Estimates, from a fitted model

# ML-estimated c-axis lattice constant [Å]; ML-estimated Debye temperature θ_D [K]
Pr₂S₅SnZn (I4/mcm), 12.64 280
Fe₅Sr (P6/mmm), 4.699 320
SmNb6Te6 (P6/mmm), 6.60 240
LaSi4V6 (P-6m2), 5.65 530
LaO₂Tl (R3̄m), 21.07 220
C₅Pt₄Ti (I4/m), 5.61 290